These calculated values have been blurred a little, so none is exact

ZrO2 [P21/c], Au migration by the interstitial mechanism, monoclinic, charge +3 by approximate HSE06 => migration energy for two-dimensional diffusion in the (1 0 0) plane 3.76 eV
α-Al2O3, C_Al-C_O by approximate HSE06 (remark: C_Al–C_O(+5) may not be converged; the host may rearrange around C_Al–C_O(+5); C_O(+4) may not be converged; a level of C_Al–C_O may be missing) => pairing energy for C_Al• + C_O•••• ⇌ (C_Al–C_O)••••• (> 0 is attractive) 2.82 eV
ferroelectric orthorhombic HfO2, Sc_Hf-V_O by approximate HSE06 => pairing energy for Sc_Hf′ + V_O• ⇌ (Sc_Hf–V_O)× (> 0 is attractive) 0.76 eV
GaN, F_N-Sn_Ga by approximate HSE06 => (+1/+3) level's depth below the conduction band minimum 2.13 eV
HfZrO4 [Pc], Ga on Hf's site next to La on Zr's site, an ordered alloy by approximate HSE06 (remark: the host may rearrange around Ga_Hf–La_Zr(0)) => (-2/0) level relative to the valence band maximum 1.91 eV
SiC [F-43m], Ti migration by the interstitial mechanism, 3C, charge +4 by approximate r2SCAN => barrier to long-range migration in three dimensions 3.84 eV